Estimated by a model fitted to DFT

Formula; Symmetry; Case; Method; Remark; Result
beta-Si3N4; P63/m; Se_N-Si_N complex; ML-predicted HSE06; -; binding energy (positive if they attract) (Se_N(+1) + Si_N(+1) → Se_N–Si_N(+2)) -0.38 eV
GaN; -; +2 state of the interstitial Sr atom, wurtzite; surrogate r2SCAN; -; diffusion barrier 1.09 eV
TiSi2; Fddd; N migration by the vacancy mechanism, C54, on Ti's site, paired with a vacancy of Ti; estimated r2SCAN; -; hopping barrier for long-range diffusion 3.87 eV
rutile GeO2; -; substitutional Se on the O sublattice paired with interstitial C; ML-estimated HSE06; -; binding energy for Se_O(0) + C_i(0) → Se_O–C_i(0) 0.35 eV
silicon; -; As on Si's site next to interstitial Li; ML-predicted HSE06; -; equilibrium binding energy at the valence band's top -0.47 eV
BN; F-43m; nearest-neighbor pair of magnesium at a boron site and a hafnium atom occupying a boron site; surrogate HSE06; shallow levels aren't counted; (-1/-2) level measured from the valence band maximum 5.68 eV
Cu2O; Pn-3m; Nb substituting for Cu next to one Si atom in place of a host O atom; surrogate HSE06; -; binding energy (positive if they attract) (between neutral defects) 0.38 eV
alpha-Ge; -; extra K atom between lattice sites paired with a vacancy on the Ge sublattice at nearest-neighbour distance; surrogate HSE06; shallow levels aren't counted; position of the -1/-2 level above the VBM 0.36 eV
AlAs; F-43m; Ca on interstitial sites in charge state +2, zinc-blende; estimated HSE06; -; rate-limiting migration barrier 1.58 eV
4H-SiC; -; substitutional Pd on the C site directly beside Pd on the C sublattice; ML-HSE06; -; stabilization energy of the pair in Pd_C(-1) + Pd_C(-1) → Pd_C–Pd_C(-2) 0.72 eV
monoclinic ZrO2; -; Hf on the Zr site next to a C_i interstitial; ML-HSE06; -; binding energy evaluated at the host's own trapped hole's level 0.15 eV
α-quartz SiO2; P3221; Ge_Si-Cu_i pair; surrogate HSE06; shallow levels aren't counted; ε(+2/+1) above the valence band maximum 1.32 eV
hexagonal La2O3; P-3m1; fluorine atom at an interstitial site beside aluminum replacing a lanthanum atom; ML-predicted HSE06; -; energy gain upon Al_La(0) + F_i(-1) → Al_La–F_i(-1) 0.34 eV
zinc-blende InP; F-43m; C atom occupying a P site beside As replacing an In atom; surrogate HSE06; shallow levels aren't counted; transition level above valence band (0/-1) 1.21 eV
rutile TiO2; -; substitutional Zr on the Ti sublattice beside a Re_Ti substitution; surrogate HSE06; -; pair binding energy (Re_Ti(-1) + Zr_Ti(0) → Re_Ti–Zr_Ti(-1)) 0.05 eV
HfO2; -; N_O–V_O complex [+3], monoclinic; ML-HSE06; -; rate-limiting migration barrier 2.05 eV